Estimates, from a fitted model

# ML-estimated band gap [eV]; ML-estimated Debye temperature [kelvin]; ML-estimated volume per atom [Å³]; ML-estimated thermal conductivity λ [W/mK]
Hg3Sb2SnSe8: 1.3 153 27.4 0.379
As0.75Sb0.25S: 1.7 191 24.4 0.98
Cd2 Li4 S10 Sn3: 2.9 252 23.0 2.17
Al1 Se3 Sn1: 1.8 196 25.9 1.16
Na0.8K0.2YbSe2: 1.9 210 25.3 1.54
ZnFe1.6Cr0.4O4: 1.8 545 10.60 6.1
F1 I1 Se5 Sn3: 1.6 150 28.9 0.65
Ge0.08Sn0.92Se2: 1.3 176 26.5 2.91
Se5 Sn4: 0.67 179 26.9 2.88
Mn1 Na2 Se6 Sn2: 1.6 169 28.0 0.94
As2 Ba2 Ca2 O1: 1.3 259 26.9 1.10
La3 Mn2 O16 V3: 2.1 404 13.00 2.48
Ag12 Cs6 Se13 Sr4: 1.7 169 28.6 0.385
Dy1 Se2 Te1 Y1 (R-3m): 1.6 208 29.6 1.73
Gd2Sn1.94Hf0.06O7 (Fd-3m): 5.0 492 12.93 2.75
As1 K3 Nb2 Te11: 0.8 148 33.4 0.67
Sr4Fe9O17: 2.4 399 14.03 4.52
NiCr2O3.94S0.06: 2.8 498 10.23 6.7
V2Pb2.95Ca0.05O8: 3.1 240 15.26 1.28
In2S0.6Te2.4: 1.1 160 33.8 0.76
Ag1.97Cs0.03O (Pn-3m): 1.6 131 17.95 2.45
K3Nb9(TeO8)4: 3.4 357 14.85 1.57
Be2 Er2 Ge1 S7: 2.8 341 19.51 1.75
Sn0.9Ga0.1S: 1.2 222 24.9 0.83
Al2Cu0.88Zn0.12O4: 2.9 703 9.41 8.3
Cl1 P1 Zr1: 1.4 271 22.9 5.3
Mg0.8Ca0.2S: 4.6 490 18.95 4.61
KSb5Se8: 1.1 170 28.4 0.71
B1 O2 Te1 Y1 (Cmc21): 2.8 238 20.2 4.00
Fe0.1Ni0.9O: 3.7 585 9.26 13.0
Cd1 O1 S1 Sr1: 2.8 276 20.5 2.84
Ba0.01Be0.99Ag2GeSe3S (P1): 2.2 226 21.8 0.481